Machine-learning estimates for possibly hypothetical materials (not first-principles results).

N18H11Cl (space group P42/nmc) / ML-r2SCAN meta-GGA / r2SCAN-calculated gap in the absence of spin-orbit effects: 5.1 eV
amorphous Ga2O3–Bi2O3–ZnO (59.3 mol% Ga2O3, 25.9 mol% Bi2O3, 14.8 mol% ZnO) / ML-r2SCAN+rVV10 (remark: a learned potential made the glass) / average cation CN: 4.6
Sb2Te3O11 (space group P-1) / ML-r2SCAN+rVV10 and r2SCAN / frequency of the strongest IR mode: 535 1/cm
CuSnP2 (space group C2/m) / ML-r2SCAN meta-GGA / luminous transmittance of a 10 nm thick film: 30 %
Tm2MgS4 (space group Fd-3m) / ML-r2SCAN shifted to the HSE06 gap / ideal solar cell efficiency η (thickness L = 0.5 μm, direct absorption): 1 %
Ba2FeTaS6 (space group Fm-3m) / ML-r2SCAN+U / zero-point energy (ZPE): 32 meV per atom
C14H14O3S (space group P-1) / ML-r2SCAN+rVV10 / elastic stiffness C33: 22 GPa
Ca3Mg2Sb4 (space group C2/m) / ML-r2SCAN+rVV10 / volume-specific absorption cross-section σ_abs/V of a small sphere in H₂O (400–700 nm): 5.5 μm²/μm³
Sc3Ni8Pd (space group R3m) / ML-r2SCAN meta-GGA / volume-specific absorption cross-section σ_abs/V of a small sphere in H₂O (700–1350 nm): 3.7 μm²/μm³
LiMg28N28 (space group Pc) / ML-r2SCAN+rVV10 / total magnetic moment per atom: 0.00 Bohr magnetons per atom
Sr4Mg2Zr9Zn6Pd (space group Cm) / ML-r2SCAN meta-GGA / energy of the lowest plasmon mode: 13 eV
YNb9Al9Pd2 (space group Pmm2) / ML-r2SCAN meta-GGA / volume-specific absorption cross-section σ_abs/V of a small sphere in H₂O (700–1350 nm): 4.3 μm²/μm³